Neither calculated nor measured, every value below is a machine-learned model's estimate of what the named method would find. Some random noise has been added.

Evaluating the best-site segregation energy (interface minus semiconductor interior) for one Ti atom in an interstitial position in the interfacial region of amorphous Lu0.8Ti0.2O1.6/Si(001) (remark: an idealized interface; a learned potential made the glass) with ML-predicted r2SCAN gives -1.2 eV.
ML-predicted HSE06 neutral complex binding energy for an interstitial Fe atom directly beside the Ni_i defect in SiGe, ordered as zinc blende (the real alloy is random): 0.9 eV.
For reference, the ML-predicted r2SCAN+rVV10 work of adhesion (energy per area to part the interface into relaxed surfaces, leaving the impurity where the energy is lower) for the Al(111)/HfO2(101) (tetragonal zirconia structure) stack with O at an areal density of 13.4 nm^-2 between the layers (remark: this method failed a lab check: a work of adhesion's change between two substrates) is 1.8 J/m2.
Applied to the 1NN complex of the Ag interstitial with the C_i defect in SnO, ML-predicted HSE06 gives the neutral-pair binding energy (positive when the pair is more stable than its separate neutral parts) as about 0.3 eV.
Applied to a single Zn interstitial at the interface that Si(111) forms with Rh2Si (Co2Si type) (remark: an idealized interface), ML-predicted r2SCAN gives the interfacial segregation energy (energy at the preferred interface site, taking the semiconductor interior as zero) as about -2.77 eV.
Checked the ML-predicted HSE06 binding energy (energy released when two neutral defects form a neutral pair) for Zn on a host lattice site next to As on the Si sublattice in silicon and got 1.9 eV.
We consider SiGe (F-43m) containing substitutional Nb on the Ge site and Ca on the Ge sublattice as nearest neighbours, for which the ML-predicted HSE06 pair binding energy (neutral charge states, negative if unbound) is 2.0 eV.
The ML-predicted HSE06 functional places the binding energy (separated minus paired, all defects neutral) for a pair of adjacent defects in SiGe (F-43m) comprising interstitial Ni and an interstitial Ag atom at 0.6 eV.
The ML-predicted HSE06 defect-pair binding energy for Cd substituting for Si and an extra Na atom between lattice sites side by side in SiGe (F-43m) (remark: all defects neutral) is 1.4 eV.
